Surrogate-model predictions

| formula | functional | work of separation [J/m²] |
|---|---|---|
| Pm-3m YB6(111) on Fm-3m TbAs(100) | surrogate r²SCAN+rVV10 | 1.1 |
| Pnma Sr2Si(010) on Fm-3m Mg2Sn(111) | surrogate r²SCAN+rVV10 | 1.2 |
| P42/mcm AgTaF6(001) on R-3m YOF(0001) | surrogate r²SCAN+rVV10 | 0.4 |
| Fm-3m TiC(100) on Pm-3m NdCd(100) | surrogate r²SCAN+rVV10 | 2.2 |